Estimates, from a fitted model

Columns: ML-estimated static permittivity; ML-estimated bulk modulus [GPa]; ML-estimated bandgap [electronvolts]; ML-estimated thermal conductivity [W/(m K)]; ML-estimated shear modulus G [GPa]
Zn2AsN3: 10, 165, 2.85, 16.4, 87
Hf3TiO8: 26, 177, 3.71, 3.18, 95
SrPbSeO4: 14, 42.0, 3.75, 1.17, 21.6
SmLa2O4: 26, 113, 4.71, 1.90, 49.0
copper monofluoride: 7.8, 62, 2.63, 2.26, 14.3
K2SrSi5O12: 6.6, 58, 6.65, 1.76, 33.5
LuRhS3: 17, 107, 1.00, 3.69, 49.2
BiSbTeS2: 120, 40.1, 0.42, 0.68, 18.6
Cd5Tl3ClO9: 15, 115, 1.92, 2.29, 29.3
FeTaTiO6: 38, 190, 2.14, 3.87, 89
Ca2EuNbO6: 27, 138, 3.25, 2.57, 69
CeMnTaO6: 30, 155, 2.06, 2.90, 69
Cs4Yb2B6Sb2O19: 9, 58, 3.52, 2.75, 32.4
NiGeN2: 15, 179, 1.83, 26.5, 117
BaBi2Sn0.08Fe1.92O7: 32, 80, 2.08, 2.02, 38.3
Ga0.94In0.06N: 10, 191, 3.03, 42.9, 109
Cmce InB2O4: 9, 82, 4.43, 5.6, 43.8
LiCoV2O7: 11, 72, 1.63, 2.53, 42.4
Ba2Mg0.95Ca0.05WO6: 19, 136, 3.56, 3.91, 82
Ca0.89Sr0.11MnO3: 39, 179, 1.45, 2.91, 104
La3Te4Cl5O10: 12, 42.9, 4.39, 1.24, 21.0
Pb2MgGe2O7: 20, 71, 3.92, 1.62, 30.3
Mg3As6N8O6: 7.5, 63, 3.82, 8.5, 38.7